Compound & Theory & Remark & Electron injection barrier [eV] \\
\hline
amorphous Bi0.7Ga0.3O1.5 on 4H-SiC & ML-r2SCAN with hybrid band edges & a learned potential made the glass; this method failed a lab check & -0.59 \\
single-layer WS2–Si0.9Ti0.1O1.71N0.19 interface & ML-r2SCAN with hybrid band edges & a learned potential made the glass; this method failed a lab check & 1.70 \\
InGaSb2–B0.5Si0.5O0.7N0.7 interface & ML-r2SCAN with hybrid band edges & a learned potential made the glass; this method failed a lab check & 4.13 \\
GaN–Zr0.7Hf0.3O1.22N0.52 interface & ML-r2SCAN with hybrid band edges & a learned potential made the glass; this method failed a lab check & 0.71 \\
Ge7Sn–Ca0.8Si0.2O1.2 interface & ML-r2SCAN with hybrid band edges & a learned potential made the glass; this method failed a lab check & 3.05 \\
GaN–Ti0.7Ta0.3O2.15 interface & ML-r2SCAN with hybrid band edges & a learned potential made the glass; this method failed a lab check & 0.80 \\
Si3Ge–Zn0.7Y0.3O0.7N0.3 interface & ML-r2SCAN with hybrid band edges & a learned potential made the glass; this method failed a lab check & 0.06 \\
amorphous BeTiO3 on InP & ML-r2SCAN with hybrid band edges & a learned potential made the glass; this method failed a lab check & 1.56 \\
GaAs–Al2Sr2O5 interface & ML-r2SCAN with hybrid band edges & a learned potential made the glass; this method failed a lab check & 1.93 \\
4H-SiC–Hf0.6Zr0.4O2 interface & ML-r2SCAN with hybrid band edges & a learned potential made the glass; this method failed a lab check & 0.63 \\
4H-SiC–Si0.6Hf0.4O2 interface & ML-r2SCAN with hybrid band edges & a learned potential made the glass; this method failed a lab check & 2.00 \\
GaN–Hf0.9Ni0.1O1.63N0.18 interface & ML-r2SCAN with hybrid band edges & a learned potential made the glass; this method failed a lab check & 1.54 \\
4H-SiC–B2O3 interface & ML-r2SCAN with hybrid band edges & a learned potential made the glass; this method failed a lab check & 3.68 \\
amorphous Al0.8B0.2O1.09N0.27 on GaN & ML-r2SCAN with hybrid band edges & a learned potential made the glass; this method failed a lab check & 2.72 \\
4H-SiC–Dy0.9Al0.1O1.5 interface & ML-r2SCAN with hybrid band edges & a learned potential made the glass; this method failed a lab check; 4f levels left out & -0.02 \\
4H-SiC–Sc0.8Ta0.2O1.7 interface & ML-r2SCAN with hybrid band edges & a learned potential made the glass; this method failed a lab check & 0.50 \\
In2AsP–Ti0.7Sn0.3O2 interface & ML-r2SCAN with hybrid band edges & a learned potential made the glass; this method failed a lab check & 1.53 \\
3C-SiC–AlNdO3 interface & ML-r2SCAN with hybrid band edges & a learned potential made the glass; this method failed a lab check; 4f levels left out & 2.94 \\
amorphous Ti0.8B0.2O1.9 on Ge & ML-r2SCAN with hybrid band edges & a learned potential made the glass; this method failed a lab check & 1.25 \\
GaN–DyHoO3 interface & ML-r2SCAN with hybrid band edges & a learned potential made the glass; this method failed a lab check; 4f levels left out & 1.26 \\
amorphous Al2Sn2O7 on monolayer WSe2 & ML-r2SCAN with hybrid band edges & a learned potential made the glass; this method failed a lab check & -1.07 \\
amorphous Ti0.8Ga0.2O1.63N0.18 on GaSb & ML-r2SCAN with hybrid band edges & a learned potential made the glass; this method failed a lab check & 0.75 \\
GaN–MgO0.61N0.26 interface & ML-r2SCAN with hybrid band edges & a learned potential made the glass; this method failed a lab check & -0.05 \\
GaN–LuAlO3 interface & ML-r2SCAN with hybrid band edges & a learned potential made the glass; this method failed a lab check & 1.91 \\
4H-SiC–Ga0.9Al0.1O1.09N0.27 interface & ML-r2SCAN with hybrid band edges & a learned potential made the glass; this method failed a lab check & -1.07 \\
AlGaAs2–Zr0.6Sc0.4O1.8 interface & ML-r2SCAN with hybrid band edges & a learned potential made the glass; this method failed a lab check & 0.97 \\
GaN–Ge0.8Er0.2O1.9 interface & ML-r2SCAN with hybrid band edges & a learned potential made the glass; this method failed a lab check; 4f levels left out & 1.10 \\
amorphous Nd0.6Sc0.4O1.5 on 4H-SiC & ML-r2SCAN with hybrid band edges & a learned potential made the glass; this method failed a lab check; 4f levels left out & 0.11 \\
Ge–BaSiO3 interface & ML-r2SCAN with hybrid band edges & a learned potential made the glass; this method failed a lab check & 3.08 \\
amorphous Al0.7Zn0.3O1.35 on 4H-SiC & ML-r2SCAN with hybrid band edges & a learned potential made the glass; this method failed a lab check & 0.07 \\
single-layer WS2–Ba2Y2O5 interface & ML-r2SCAN with hybrid band edges & a learned potential made the glass; this method failed a lab check & 3.04 \\
amorphous Y2Tb2O7 on GaN & ML-r2SCAN with hybrid band edges & a learned potential made the glass; this method failed a lab check; 4f levels left out & 1.42 \\